Estimates from a network trained on simulations for materials that may not exist (not first-principles results).

Formula & Symmetry & Method & Result \\
\hline
Al2H2Pd3PtAu & R-3m, #166 & ML-DFT (r2SCAN) & magnetic moment 0.000 μ_B/atom \\
Nd2Gd2Y2O9 & Pnma, #62 & ML-DFT (r2SCAN) & volume per atom 14.9 Å³ per atom \\